Machine-learning estimates, not calculations

crystal; space group; case; functional; migration energy [eV]
In2O3; Ia-3; Te hopping via vacancies, bixbyite, on O's site, paired with a vacancy of O, charge 0; estimated HSE06; 3.37